These calculated values have been blurred a little, so none is exact

When V_O-mediated Cl_O diffusion in bixbyite indium(III) oxide (3+ charge state) is calculated with approximate HSE06, the migration barrier (in all three dimensions) is 2.41 eV.
When Al migration by the vacancy mechanism in GaSb (space group F-43m) (zinc-blende, on Ga's site, paired with a vacancy of Ga, charge -3) is calculated with approximate r2SCAN, the migration barrier (in all three dimensions) is 1.81 eV.
We ran approximate HSE06 on migration of the Co interstitial in hexagonal lanthana (neutral charge state, unpaired electrons: 1) and found that its migration barrier (within the (0 0 1) plane) is 0.17 eV.
When V_Ru-mediated Pt_Ru diffusion in ruthenium is calculated with approximate r2SCAN, the migration barrier (within the (0 0 1) plane) is 2.69 eV.
When migration of the Mn interstitial in rhombohedral yttrium oxyfluoride (2+ charge state, unpaired electrons: 5) is calculated with approximate HSE06 (remark: In r2SCAN the search met a form with two or more host atoms on other elements' sites, 2.6 eV under the path's top), the migration barrier (within the (0 0 1) plane) is 3.22 eV.
When migration of the Ar interstitial in bulk 2H-tungsten disulfide (neutral charge state) is calculated with approximate r2SCAN (remark: r2SCAN's barrier changed by -0.38 eV from the smaller supercell to the larger, so it may not be converged in the cell's size), the migration barrier (within the (0 0 1) plane) is 1.47 eV.
We ran approximate HSE06 on As migration by the interstitial mechanism in BN (space group P63/mmc) (hexagonal, charge +1, unpaired electrons: 2) and found that its migration barrier (within the (0 0 1) plane) is 0.3 eV.
When migration of the Ru interstitial in polar orthorhombic hafnia (2+ charge state) is calculated with approximate r2SCAN, the migration barrier (along [0 0 1]) is 3.73 eV.
When migration of the Cu interstitial in anatase titanium dioxide (1+ charge state) is calculated with approximate r2SCAN, the migration barrier (in all three dimensions) is 0.79 eV.
When B migration by the interstitial mechanism in SiC (space group P63mc) (4H, charge +3) is calculated with approximate r2SCAN, the migration barrier (within the (0 0 1) plane) is 1.24 eV.
We ran approximate HSE06 on V_O-mediated F_O diffusion in tetragonal zirconium dioxide (3+ charge state) (remark: The guest and the vacancy have formal charges of one sign, so they may repel, and be kept together only by the definition) and found that its migration barrier (within the (0 0 1) plane) is 0.12 eV.
We ran approximate r2SCAN on migration of the Ru interstitial in gallium phosphide (neutral charge state, unpaired electrons: 2) and found that its migration barrier (in all three dimensions) is 1 eV.